Machine-learning estimates, not calculations

{"formula": "antiperovskite Ti3InN (110) grown on monoclinic gallium oxide (100)", "xc": "ML-predicted r²SCAN+rVV10", "remark": "this method failed a lab check: work of separation", "work of separation [J/m²]": 2.62}
{"formula": "rhombohedral sodium nitrate (0001) grown on rhombohedral CaSnF6 (01-12)", "xc": "ML-predicted r²SCAN+rVV10", "work of separation [J/m²]": 0.5}
{"formula": "tetragonal lead titanate (100) grown on rhombohedral TlErS2 (0001)", "xc": "ML-predicted r²SCAN+rVV10", "work of separation [J/m²]": 0.28}
{"formula": "cubic Laves phase ZrW2 (110) grown on orthorhombic yttrium fluoride (010)", "xc": "ML-predicted r²SCAN+rVV10", "remark": "this method failed a lab check: work of separation", "work of separation [J/m²]": 1.05}
{"formula": "NaCl-type lanthanum bismuthide (100) grown on cubic barium stannate (100)", "xc": "ML-predicted r²SCAN+rVV10", "remark": "this method failed a lab check: work of separation", "work of separation [J/m²]": 1.47}
{"formula": "R-3m PtCoO2(11-20) on Cmcm Zr3AlN(001)", "xc": "ML-predicted r²SCAN+rVV10", "work of separation [J/m²]": 3.82}
{"formula": "niobium (110) coating on potassium chloride (001)", "xc": "ML-predicted r²SCAN+rVV10", "remark": "this method failed a lab check: a work of adhesion's change between two substrates", "work of separation [J/m²]": 0.41}
{"formula": "Pm-3n Mo3Ge(111) on P-3m1 TiSe2(0001)", "xc": "ML-predicted r²SCAN+rVV10", "work of separation [J/m²]": 2.1}
{"formula": "P42/mmc PtS(101) on F-43m TiNiSn(110)", "xc": "ML-predicted r²SCAN+rVV10", "work of separation [J/m²]": 2.49}
{"formula": "nickel (111) coating on lithium gallate (100)", "xc": "ML-predicted r²SCAN+rVV10", "remark": "this method failed a lab check: a work of adhesion's change between two substrates", "work of separation [J/m²]": 1.97}
{"formula": "CuAu (101) coating on ε-TaN-structured tantalum nitride (10−11)", "xc": "ML-predicted r²SCAN+rVV10", "remark": "this method has passed no lab check, and failed one on pairs that react", "work of separation [J/m²]": 2.66}
{"formula": "tetragonal lead titanate (100) grown on rhombohedral NaInSe2 (10-14)", "xc": "ML-predicted r²SCAN+rVV10", "work of separation [J/m²]": 1.12}
{"formula": "tetragonal hafnium dihydride (101) grown on hexagonal CaIn2P2 (0001)", "xc": "ML-predicted r²SCAN+rVV10", "remark": "this method failed a lab check: work of separation", "work of separation [J/m²]": 1.63}
{"formula": "B2 ErMg (111) grown on orthorhombic Ir2Si (100)", "xc": "ML-predicted r²SCAN+rVV10", "work of separation [J/m²]": 4.5}
{"formula": "hexagonal copper(II) sulfide (0001) grown on cubic silicon (110)", "xc": "ML-predicted r²SCAN+rVV10", "remark": "this method failed a lab check: work of separation", "work of separation [J/m²]": 1.56}
{"formula": "lithium (110) coating on Ta-terminated tungsten carbide-structured tantalum nitride (10−12)", "xc": "ML-predicted r²SCAN+rVV10", "remark": "this method has passed no lab check, and failed one on pairs that react", "work of separation [J/m²]": 2.22}